Predictions of a model fitted to DFT for possibly hypothetical materials (not calculations):

* amorphous Pb41Ti35La13W11 oxide: ML-r2SCAN+rVV10 (remark: a learned potential made the glass) volumetric mass density 6.66 g cm⁻³
* amorphous Pb–Ni (79 at.% Pb and 21 at.% Ni): ML-r2SCAN (remark: a learned potential made the glass) volumetric mass density 9.19 g cm⁻³
* amorphous Si-Te-O (cation ratio Si:Te = 87:13): ML-r2SCAN+rVV10 (remark: a learned potential made the glass) volumetric mass density 2.70 g cm⁻³
* amorphous Ge48Sb11Te41: ML-r2SCAN+rVV10 (remark: a learned potential made the glass) volumetric mass density 5.56 g cm⁻³
* amorphous Mo55B36Al9: ML-r2SCAN (remark: a learned potential made the glass) volumetric mass density 8.03 g cm⁻³
* amorphous Al-O-N (N/(N+O) = 0.73): ML-r2SCAN+rVV10 (remark: a learned potential made the glass) volumetric mass density 3.08 g cm⁻³
* amorphous TaBiZnTiOx (Ta:Bi:Zn:Ti = 52:25:13:10): ML-r2SCAN+rVV10 (remark: a learned potential made the glass) volumetric mass density 7.63 g cm⁻³
* amorphous YLaAlPbOx (Y:La:Al:Pb = 32:33:22:13): ML-r2SCAN+rVV10 (remark: a learned potential made the glass) volumetric mass density 5.74 g cm⁻³
* amorphous AlCaNbOx (Al:Ca:Nb = 48:34:18): ML-r2SCAN+rVV10 (remark: a learned potential made the glass) volumetric mass density 3.40 g cm⁻³
* amorphous TaZrTiNbOx (Ta:Zr:Ti:Nb = 43:24:17:16): ML-r2SCAN+rVV10 (remark: a learned potential made the glass) volumetric mass density 6.13 g cm⁻³
* amorphous Mo–Zr (64 at.% Mo and 36 at.% Zr): ML-r2SCAN (remark: a learned potential made the glass) volumetric mass density 8.46 g cm⁻³
* amorphous In–Se (15 at.% In and 85 at.% Se): ML-r2SCAN+rVV10 (remark: a learned potential made the glass) volumetric mass density 4.73 g cm⁻³
* amorphous B46Si38P16 oxide: ML-r2SCAN+rVV10 (remark: a learned potential made the glass) volumetric mass density 2.13 g cm⁻³
* amorphous Mo57Mg31Zr12 oxide: ML-r2SCAN+rVV10 (remark: a learned potential made the glass) volumetric mass density 4.80 g cm⁻³
* amorphous MgSiAlOx (Mg:Si:Al = 51:31:18): ML-r2SCAN+rVV10 (remark: a learned potential made the glass) volumetric mass density 2.88 g cm⁻³
* amorphous Co–W–P (63 at.% Co, 7 at.% W and 30 at.% P): ML-r2SCAN (remark: a learned potential made the glass) volumetric mass density 8.76 g cm⁻³
* amorphous Si-Y-Mg-O-N (cation ratio Si:Y:Mg = 57:30:13, N/(N+O) = 0.15): ML-r2SCAN+rVV10 (remark: a learned potential made the glass) volumetric mass density 3.55 g cm⁻³
* amorphous Si55N32Ca13 oxynitride with 35% N: ML-r2SCAN+rVV10 (remark: a learned potential made the glass) volumetric mass density 3.15 g cm⁻³
* amorphous Sb–Te–Se (8 at.% Sb, 12 at.% Te and 80 at.% Se): ML-r2SCAN+rVV10 (remark: a learned potential made the glass) volumetric mass density 4.67 g cm⁻³
* amorphous InAsSe (atomic ratio In:As:Se = 10:30:60): ML-r2SCAN+rVV10 (remark: a learned potential made the glass) volumetric mass density 4.71 g cm⁻³
* amorphous Ti79Nb11Zr10 oxide: ML-r2SCAN+rVV10 (remark: a learned potential made the glass) volumetric mass density 4.22 g cm⁻³
* amorphous Hf-Si-La-O-N (cation ratio Hf:Si:La = 52:29:19, N/(N+O) = 0.73): ML-r2SCAN+rVV10 (remark: a learned potential made the glass) volumetric mass density 7.53 g cm⁻³
* amorphous Al-Zr-O-N (cation ratio Al:Zr = 82:18, N/(N+O) = 0.17): ML-r2SCAN+rVV10 (remark: a learned potential made the glass) volumetric mass density 3.67 g cm⁻³
* amorphous Ir56Ge44 oxide: ML-r2SCAN+rVV10 (remark: a learned potential made the glass) volumetric mass density 6.40 g cm⁻³
* amorphous Ge–Te–Se (59 at.% Ge, 25 at.% Te and 16 at.% Se): ML-r2SCAN+rVV10 (remark: a learned potential made the glass) volumetric mass density 5.25 g cm⁻³
* amorphous Ga–Te (17 at.% Ga and 83 at.% Te): ML-r2SCAN+rVV10 (remark: a learned potential made the glass) volumetric mass density 5.54 g cm⁻³
* amorphous MgAlPOx (Mg:Al:P = 42:41:17): ML-r2SCAN+rVV10 (remark: a learned potential made the glass) volumetric mass density 2.95 g cm⁻³
* amorphous HfBOx (Hf:B = 53:47): ML-r2SCAN+rVV10 (remark: a learned potential made the glass) volumetric mass density 6.48 g cm⁻³
* amorphous Si-B-O-N (cation ratio Si:B = 58:42, N/(N+O) = 0.07): ML-r2SCAN+rVV10 (remark: a learned potential made the glass) volumetric mass density 2.08 g cm⁻³
* amorphous Hf81Co19 oxide: ML-r2SCAN+rVV10 (remark: a learned potential made the glass) volumetric mass density 9.05 g cm⁻³
* amorphous Ge–As–S (10 at.% Ge, 49 at.% As and 41 at.% S): ML-r2SCAN+rVV10 (remark: a learned potential made the glass) volumetric mass density 3.59 g cm⁻³
* amorphous Al-Sn-Zr-O-N (cation ratio Al:Sn:Zr = 52:34:14, N/(N+O) = 0.35): ML-r2SCAN+rVV10 (remark: a learned potential made the glass) volumetric mass density 4.93 g cm⁻³